1. sodium perrhenate in P-1, diffusion of interstitial sodium, ion charge: 2, path: the easiest: ML-HSE06 on a learned potential's paths E<sub>m</sub> 0.3 eV
2. Y<sub>3</sub>Au<sub>2</sub> in P4/mbm, Va<sub>Y</sub> migration, path: the easiest: ML-r²SCAN on a learned potential's paths E<sub>m</sub> 0.7 eV
3. ordered Sn<sub>0.2</sub>Si<sub>0.8</sub> in Cmcm, diffusion of interstitial silicon, ion charge: 2, path: the easiest: ML-r²SCAN on a learned potential's paths E<sub>m</sub> 0.5 eV
4. ordered Cd<sub>0.2</sub>Zn<sub>0.8</sub>Te in R3m, Va<sub>Zn</sub> migration, ion charge: 2, path: the easiest: ML-HSE06 on a learned potential's paths E<sub>m</sub> 1.3 eV
5. Li4AgBi in C2/m, Li migration by the vacancy mechanism, path: the easiest: ML-r²SCAN on a learned potential's paths E<sub>m</sub> 0.3 eV
6. La<sub>5</sub>Mg<sub>3</sub>O in P6<sub>3</sub>/mcm, diffusion of interstitial oxygen, path: the easiest: ML-r²SCAN on a learned potential's paths E<sub>m</sub> 1.0 eV
7. BaLu<sub>2</sub>O<sub>4</sub> in Aem2, Va<sub>O</sub> migration, ion charge: -2, path: the easiest: ML-r²SCAN on a learned potential's paths E<sub>m</sub> 0.7 eV
8. Mo<sub>2</sub>B<sub>3</sub> in Cmcm, diffusion of interstitial boron, path: the easiest: ML-r²SCAN on a learned potential's paths E<sub>m</sub> 1.4 eV
9. bismuth niobate in I4<sub>1</sub>/a, Va<sub>Bi</sub> migration, ion charge: 3, path: the easiest: ML-HSE06 on a learned potential's paths E<sub>m</sub> 2.6 eV
10. chalcopyrite silver indium telluride, Va<sub>Ag</sub> migration, ion charge: 1, path: the easiest: ML-r²SCAN on a learned potential's paths E<sub>m</sub> 0.7 eV
11. CuAl<sub>5</sub>Te<sub>8</sub> in P-42m, diffusion of interstitial tellurium, path: the easiest: ML-HSE06 on a learned potential's paths E<sub>m</sub> 0.3 eV
12. Ba2Hg(BO3)2 in Pnnm, Ba migration by the vacancy mechanism, charge: 2, path: the easiest: ML-r²SCAN on a learned potential's paths E<sub>m</sub> 1.2 eV
13. C6O3N6 in P212121, C migration by the vacancy mechanism, charge: 2, path: the easiest: ML-r²SCAN on a learned potential's paths E<sub>m</sub> 1.2 eV
14. Zn6B2Sb3Au3SO24 in P21/m, O migration by the vacancy mechanism, charge: -2, path: the easiest: ML-r²SCAN on a learned potential's paths E<sub>m</sub> 1.1 eV
15. AcGaNpO<sub>6</sub> in P312, Va<sub>Ga</sub> migration, ion charge: 2, path: the easiest: ML-r²SCAN on a learned potential's paths E<sub>m</sub> 2.2 eV
16. GaRbS<sub>2</sub> in P-4m2, Va<sub>Ga</sub> migration, ion charge: 1, path: the easiest: ML-r²SCAN on a learned potential's paths E<sub>m</sub> 1.1 eV
17. PrCuGa<sub>3</sub> in I4mm, Va<sub>Ga</sub> migration, path: the easiest: ML-r²SCAN on a learned potential's paths E<sub>m</sub> 0.5 eV
18. Sn<sub>4</sub>ZrTi<sub>3</sub>O<sub>12</sub> in I4mm, Va<sub>O</sub> migration, ion charge: -2, path: the easiest: ML-HSE06 on a learned potential's paths E<sub>m</sub> 0.6 eV
19. BaLa<sub>2</sub>O<sub>4</sub> in Pnma, Va<sub>O</sub> migration, ion charge: -2, path: the easiest: ML-r²SCAN on a learned potential's paths E<sub>m</sub> 0.4 eV
20. SnZr<sub>3</sub>O<sub>8</sub> in P-1, Va<sub>O</sub> migration, ion charge: -2, path: the easiest: ML-r²SCAN on a learned potential's paths E<sub>m</sub> 0.9 eV
21. magnesium telluride in F-43m, diffusion of interstitial tellurium, path: the easiest: ML-r²SCAN+rVV10 on a learned potential's paths E<sub>m</sub> 0.3 eV
22. K2UO4 in I4/mmm, K migration by the vacancy mechanism, charge: 1, path: the easiest: ML-HSE06 on a learned potential's paths E<sub>m</sub> 0.8 eV
23. Zr<sub>3</sub>AsN in P3m1, Va<sub>N</sub> migration, path: the easiest: ML-r²SCAN on a learned potential's paths E<sub>m</sub> 2.9 eV
24. Zn2CdS3 in Fdd2, Zn migration by the interstitial mechanism, charge: 2, path: the easiest: ML-HSE06 on a learned potential's paths E<sub>m</sub> 0.7 eV